Throughout this document, values are a machine-learned model's estimates of what the named functional would produce, not calculations or measurements. Some random noise has been added.

This section concerns the H_N–Li_i center in zinc-blende BN, whose E_bind (positive if bound) for neutral defects in ML-estimated HSE06 is 3.93 eV.
For the binding energy (neutral pair from neutral constituents, isolated defects minus complex) of a nearest-neighbor Mn_Ge–Hf_Ge pair in Ge, ML-estimated HSE06 yields about 1.0 eV.
ML-estimated r2SCAN relaxed film-substrate work of separation for an overlayer of Pd(001) on baddeleyite-structured HfO2(-111) with a sheet density of 2.3e14 F atoms per cm² at the buried interface (remark: not checked against measurements): about 0.99 J/m2.
If ML-estimated r2SCAN is used for one Pt atom in an interstitial position sitting between the La (fcc) film and the Ge(110) surface (remark: an idealized interface), the resulting segregation energy (best interface site versus semiconductor bulk, negative values favour pile-up) is -3.4 eV.
In the case of the Ag interstitial where Ca meets Si(111) (remark: an idealized interface), the energy of segregation (dopant at the optimal interface site minus dopant in the semiconductor) from ML-estimated r2SCAN is -2.5 eV.
Q: What is the ML-estimated r2SCAN relaxed work of separation (impurity left on the energetically preferred surface) for the Sr(111)/N-ended Ta2N(-12-11) stack with 5.9 B atoms per square nanometre between the layers (remark: not checked against measurements)? A: 2.3 J/m2.
The ML-estimated r2SCAN interfacial segregation energy for an extra Mn atom between lattice sites at the buried interface of LaZn-covered Si(001) (remark: an idealized interface) is -1.3 eV.
As for Se on a host lattice site placed at the ScPd2Ga-on-Si(001) interface (remark: an idealized interface), the bulk-to-interface transfer energy (dopant energy at the best interface site minus that in the semiconductor) with ML-estimated r2SCAN comes out at -1.6 eV.
For reference, the ML-estimated r2SCAN segregation energy for an interstitial Sc atom sitting between the CoSi film and the Si(111) surface (remark: an idealized interface) is -3.37 eV.
Evaluating the segregation energy (final minus initial energy as the dopant leaves the semiconductor interior for the best interface site) for an extra Sc atom between lattice sites at the plane of contact between IrGe and Si(111) (remark: an idealized interface) with ML-estimated r2SCAN gives -3.6 eV.
Next is interstitial nitrogen complexed with tungsten at the silicon position in zinc-blende SiGe (F-43m, atomically ordered alloy), where ML-estimated HSE06 puts the binding energy (positive if they attract) (between neutral defects) at 2.1 eV.
ML-estimated HSE06 predicts the binding energy (positive if they attract) (between neutral defects) for a Zr–Be defect pair (Zr_i–Be_Si) in silicon to be 2.64 eV.
With exchange and correlation described by ML-estimated r2SCAN, the relaxed work of adhesion for the W(110)-on-TaN-ended Ta2N(10-11) interface carrying a sheet density of 3.5e14 O atoms per cm² (remark: not checked against measurements) is 2.3 J/m2.
Modelling the In(101)/Mo2C(111) interface with H at 1.10 monolayer coverage (remark: not checked against measurements) with ML-estimated r2SCAN, one finds that the work of separation is about 0.7 J/m2.
At the ML-estimated r2SCAN level, the minimum segregation energy (interface minus semiconductor interior, at the most favourable site) for N occupying one Si site at the interface between LaB6 and Si(111) (remark: an idealized interface) is about -2.33 eV.
Next is a film of Al(001) on MoSi2(001) with P at a coverage of 1.00 ML at the interface (remark: not checked against measurements), where ML-estimated r2SCAN puts the work of separation at about 0.95 J/m2.
We consider the Ga(010)/TiSi(001) boundary decorated with N at a coverage of 1 ML (remark: not checked against measurements), for which the ML-estimated r2SCAN relaxed work of separation (cost per unit area of detaching the film, with the impurity on the more favourable face) is 1.1 J/m2.
